Surrogate-model predictions for real and hypothetical materials.

NaPt2Se3 (P-3m1) / ML-DFT-r2SCAN / mean lattice thermal conductivity with one isotope of each element at 300 K by the Boltzmann equation in r2SCAN 3.3 W/(m K)
Sr5As2S2 (Cmcm), temperature: 300 / ML-DFT-r2SCAN / mean lattice thermal conductivity with one isotope of each element at 300 K by the Boltzmann equation in r2SCAN 1.45 W/(m K)
HgZr(BO3)2 (R-3), calculated at 300 K / ML-DFT-r2SCAN / isotopically pure lattice thermal conductivity 3.9 W/(m K)
AgAl3As2Te2 (P-4m2) / ML-r²SCAN+rVV10 / mean lattice thermal conductivity with one isotope of each element at 300 K by the Boltzmann equation in r2SCAN 2.91 W/(m K)
KGa3N3 (Pmc2_1), calculated at 300 K / ML-DFT-r2SCAN / isotopically pure lattice thermal conductivity 9.7 W/(m K)
Ti2Cl3 (C2/m), calculated at 300 K / ML-r²SCAN+rVV10 / isotopically pure lattice thermal conductivity 5.8 W/(m K)
Cs5AuP2 (P6_3/mmc), temperature: 300 / ML-r²SCAN+rVV10 / mean lattice thermal conductivity with one isotope of each element at 300 K by the Boltzmann equation in r2SCAN 0.44 W/(m K)
Ba4NiO6 (R-3c), calculated at 300 K / ML-r²SCAN+U / isotopically pure lattice thermal conductivity 2.96 W/(m K)
MnB2O4 (Pbcn), at 300 K / ML-DFT-r2SCAN / isotopically pure lattice thermal conductivity 5.4 W/(m K)
TiFe22SiTe4O32 (Pnma), calculated at 300 K / ML-r²SCAN+U / isotopically pure lattice thermal conductivity 4.0 W/(m K)
H25C20N4ClO8 (Pmm2), calculated at 300 K / ML-DFT-r2SCAN / isotopically pure lattice thermal conductivity 1.79 W/(m K)
SrCr2Ag2GeS6 (P-1) / ML-DFT-r2SCAN / mean lattice thermal conductivity with one isotope of each element at 300 K by the Boltzmann equation in r2SCAN 0.87 W/(m K)
LaYGa2O6 (I-4) / ML-DFT-r2SCAN / mean lattice thermal conductivity with one isotope of each element at 300 K by the Boltzmann equation in r2SCAN 3.7 W/(m K)
Ga2MoO4(SeO3) (P21), at 300 K / ML-DFT-r2SCAN / isotopically pure lattice thermal conductivity 2.18 W/(m K)
Y2CaS4 (Pnma) / ML-DFT-r2SCAN / mean lattice thermal conductivity with one isotope of each element at 300 K by the Boltzmann equation in r2SCAN 3.4 W/(m K)
KSmHfO4 (Pnma), calculated at 300 K / ML-DFT-r2SCAN / isotopically pure lattice thermal conductivity 4.1 W/(m K)
Ag2Bi4O7 (C2/c) / ML-DFT-r2SCAN / mean lattice thermal conductivity with one isotope of each element at 300 K by the Boltzmann equation in r2SCAN 0.97 W/(m K)
InAlF6 (R-3), temperature: 300 / ML-DFT-r2SCAN / mean lattice thermal conductivity with one isotope of each element at 300 K by the Boltzmann equation in r2SCAN 6.8 W/(m K)
Ba4CaSe5 (R-3m), calculated at 300 K / ML-r²SCAN+rVV10 / isotopically pure lattice thermal conductivity 4.2 W/(m K)
Rb2SiS4 (P4mm), calculated at 300 K / ML-r²SCAN+rVV10 / isotopically pure lattice thermal conductivity 0.63 W/(m K)
CsNaHgMo9S23 (Pca2_1), calculated at 300 K / ML-r²SCAN+rVV10 / isotopically pure lattice thermal conductivity 1.17 W/(m K)
K2HgTiTe4 (I-42m) / ML-r²SCAN+rVV10 / mean lattice thermal conductivity with one isotope of each element at 300 K by the Boltzmann equation in r2SCAN 0.52 W/(m K)
Na2SrGeS4 (I-42m), at 300 K / ML-DFT-r2SCAN / isotopically pure lattice thermal conductivity 1.28 W/(m K)
Sr2Ca(BO3)2 (C2/m), at 300 K / ML-DFT-r2SCAN / isotopically pure lattice thermal conductivity 2.92 W/(m K)